formula & theory & remark & hole barrier from the first layer into the second [eV] \\
\hline
interface of In$_{0.125}$Ga$_{0.875}$As$_{0.6875}$P$_{0.3125}$ with In$_x$Al$_{1-x}$As (x = 0.375) on a (001) GaAs substrate & ML-HSE06+SOC & this method failed a lab check & 0.1 \\
interface of In$_x$Al$_{1-x}$As (x = 0.75) with InAs$_{1-x}$P$_x$ (x = 0.9375) on a (001) ZnTe substrate & ML-HSE06+SOC & this method failed a lab check & 0.2 \\
interface of In$_{0.25}$Ga$_{0.75}$As$_{0.1875}$Sb$_{0.8125}$ with Al$_{0.3125}$Ga$_{0.6875}$As$_{0.25}$Sb$_{0.75}$ on a (001) InAs$_{0.6875}$P$_{0.3125}$ substrate & ML-HSE06+SOC & this method failed a lab check & 0.3 \\
In0.5625Ga0.4375As/In0.3125Al0.6875As on GaP(001) & ML-HSE06+SOC & this method failed a lab check & 0.4 \\
interface of Al$_x$Ga$_{1-x}$As (x = 0.375) with Ge on a (001) GaAs substrate & ML-HSE06+SOC & this method failed a lab check & -0.8 \\
interface of In$_{0.5}$Al$_{0.0625}$Ga$_{0.4375}$As$_{0.8125}$Sb$_{0.1875}$ with GaAs$_{1-x}$Sb$_x$ (x = 0.75) on a (001) InP substrate & ML-HSE06+SOC & this method failed a lab check & -0.4 \\
Cd0.3125Mg0.6875S/Ge on In0.125Ga0.875As(110) & ML-HSE06+SOC & this method failed a lab check & -2.5 \\
interface of In$_{0.75}$Al$_{0.1875}$Ga$_{0.0625}$As with In$_x$Al$_{1-x}$As (x = 0.125) on a (001) GaSb substrate & ML-HSE06+SOC & this method failed a lab check & 0.1 \\
InAs0.625P0.375/In0.75Ga0.25P on InP(001) & ML-HSE06+SOC & this method failed a lab check & 0.3 \\
interface of In$_{0.25}$Ga$_{0.75}$As$_{0.75}$Sb$_{0.25}$ with InAs on a (110) GaAs substrate & ML-HSE06+SOC & this method failed a lab check & 0.1 \\
interface of In$_x$Ga$_{1-x}$As (x = 0.6875) with Si$_{1-x}$Ge$_x$ (x = 0.90625) on a (001) GaSb substrate & ML-HSE06+SOC & this method failed a lab check & -0.6 \\
interface of ZnO with Al$_x$Ga$_{1-x}$N (x = 0.4375) on a (0001) ZnO substrate & ML-HSE06+SOC & this method failed a lab check & 0.3 \\
MgSe/In0.3125Ga0.6875As on InP(001) & ML-HSE06+SOC & this method failed a lab check & -1.9 \\
interface of CdSe$_{1-x}$Te$_x$ (x = 0.0625) with CdSe on a (001) ZnTe substrate & ML-HSE06+SOC & this method failed a lab check & 0.1 \\
MgTe/Hg0.375Cd0.625Se0.5625Te0.4375 on CdTe(001) & ML-HSE06+SOC & this method failed a lab check & -0.6 \\
interface of Si with In$_{0.0625}$Ga$_{0.9375}$As$_{0.6875}$Sb$_{0.3125}$ on a (110) Ge substrate & ML-HSE06+SOC & this method failed a lab check & -0.6 \\
interface of AlAs with Al$_x$Ga$_{1-x}$As (x = 0.3125) on a (001) GaAs$_{0.6875}$P$_{0.3125}$ substrate & ML-HSE06+SOC & this method failed a lab check & -0.4 \\
interface of CdTe with In$_{0.6875}$Al$_{0.3125}$P$_{0.1875}$Sb$_{0.8125}$ on a (001) CdTe substrate & ML-HSE06+SOC & this method failed a lab check & -0.6 \\
interface of GaAs$_{1-x}$Sb$_x$ (x = 0.3125) with AlAs$_{0.25}$P$_{0.3125}$Sb$_{0.4375}$ on a (001) InP substrate & ML-HSE06+SOC & this method failed a lab check & 0.5 \\
interface of InAs$_{1-x}$P$_x$ (x = 0.25) with Zn$_{0.1875}$Mg$_{0.8125}$S$_{0.625}$Te$_{0.375}$ on a (001) GaSb substrate & ML-HSE06+SOC & this method failed a lab check & 0.7 \\
interface of In$_x$Al$_{1-x}$Sb (x = 0.8125) with InSb on a (110) CdTe substrate & ML-HSE06+SOC & this method failed a lab check & -0.1 \\
interface of InAs$_{1-x}$Sb$_x$ (x = 0.125) with AlAs$_{1-x}$Sb$_x$ (x = 0.6875) on a (001) GaAs substrate & ML-HSE06+SOC & this method failed a lab check & 0.1 \\
interface of In$_{0.5625}$Al$_{0.1875}$Ga$_{0.25}$As$_{0.8125}$P$_{0.1875}$ with ZnS$_{1-x}$Te$_x$ (x = 0.75) on a (110) In$_{0.3125}$Ga$_{0.6875}$As substrate & ML-HSE06+SOC & this method failed a lab check & 0.0 \\
interface of InAs with In$_{0.625}$Al$_{0.0625}$Ga$_{0.3125}$As$_{0.75}$Sb$_{0.25}$ on a (001) InAs substrate & ML-HSE06+SOC & this method failed a lab check & -0.2 \\
In0.25Al0.75As0.5P0.5/In0.4375Al0.4375Ga0.125P on Ge(110) & ML-HSE06+SOC & this method failed a lab check & 0.1 \\
interface of In$_{0.0625}$Ga$_{0.9375}$As$_{0.625}$Sb$_{0.375}$ with Al$_{0.25}$Ga$_{0.75}$As$_{0.1875}$P$_{0.5625}$Sb$_{0.25}$ on a (001) GaP$_{0.625}$Sb$_{0.375}$ substrate & ML-HSE06+SOC & this method failed a lab check & 0.5 \\
interface of In$_{0.5625}$Al$_{0.4375}$As$_{0.6875}$P$_{0.3125}$ with InAs on a (001) GaAs substrate & ML-HSE06+SOC & this method failed a lab check & -0.5 \\
interface of InAs$_{1-x}$P$_x$ (x = 0.1875) with GaAs$_{1-x}$Sb$_x$ (x = 0.25) on a (001) GaSb substrate & ML-HSE06+SOC & this method failed a lab check & -0.5 \\
interface of In$_x$Ga$_{1-x}$As (x = 0.5625) with In$_{0.8125}$Al$_{0.1875}$As$_{0.25}$P$_{0.75}$ on a (001) AlAs$_{0.375}$Sb$_{0.625}$ substrate & ML-HSE06+SOC & this method failed a lab check & 0.4 \\
In0.8125Ga0.1875As0.6875P0.3125/InAs0.1875P0.8125 on InAs(110) & ML-HSE06+SOC & this method failed a lab check & 0.2 \\
Si0.21875Ge0.78125/GaAs on GaAs(001) & ML-HSE06+SOC & this method failed a lab check & 0.4 \\
interface of CdS$_{1-x}$Se$_x$ (x = 0.8125) with In$_{0.1875}$Al$_{0.8125}$As$_{0.25}$Sb$_{0.75}$ on a (001) CdS$_{0.4375}$Te$_{0.5625}$ substrate & ML-HSE06+SOC & this method failed a lab check & -1.1 \\